A fitted model's guesses for materials that may not exist:

When RbGe<sub>3</sub>Bi<sub>3</sub> [Pnma] is calculated with ML-DFT-r2SCAN, the electronic dielectric permittivity ε<sub>el</sub> (r2SCAN meta-GGA) is 17. When YScLu2O6 [Pmc21] is calculated with ML-DFT-r2SCAN, the estimated band gap is 4.8 eV. We ran ML-DFT-r2SCAN on crystalline Zr3WN4 on amorphous ZrO2 with 7 O/nm² between them (remark: a learned potential made the glass; this method failed a lab check) and found that its effective work function is 4.3 eV. When scandium osmium germanide (Sc<sub>15</sub>OsGe<sub>16</sub>) [Cm] is calculated with ML-DFT-PBEsol, the shear modulus G is 51 GPa. We ran ML-DFT-HSE06 on Mg on In's site in CuInSnS4 [Imma] (remark: further charges may be stable) and found that its (-1/0) level relative to the valence band maximum is 0.1 eV. We ran ML-DFT-r2SCAN on the AuZn/Si(110) interface, with As segregation and found that its interfacial energy σ is 0.7 J m⁻². When Cs<sub>4</sub>P<sub>2</sub>Te<sub>9</sub> [C2/c] is calculated with ML-r²SCAN+rVV10, the direction-averaged phonon thermal conductivity of the isotopically pure crystal at 300 K from the Boltzmann transport equation with r2SCAN is 0.24 W/mK. We ran ML-r²SCAN+rVV10 on a-In<sub>0.49</sub>Sn<sub>0.28</sub>Ga<sub>0.23</sub>O<sub>1.64</sub> (remark: a learned potential made the glass) and found that its density ρ is 6.5 g/cm³. When Sc<sub>2</sub>Cr<sub>3</sub>CuSi<sub>4</sub>O<sub>18</sub> [Cm] is calculated with ML-r²SCAN+U, the enthalpy of formation is -2.7 eV/atom. When intermetallic Zr<sub>35</sub>Fe<sub>36</sub>NiAl<sub>36</sub> [R-3m] is calculated with ML-DFT-r2SCAN, the enthalpy of formation is -0.4 eV/atom. When a-Ga<sub>20</sub>S<sub>49</sub>Sb<sub>6</sub>Se<sub>25</sub> is calculated with ML-r²SCAN+D3 (remark: a learned potential made the glass), the estimated bandgap without tail states is 1.3 eV. When the (311) surface of AgGaSe<sub>2</sub> (silver gallium diselenide) [Fd-3m] is calculated with ML-DFT-r2SCAN, the surface energy is 0.2 J m⁻².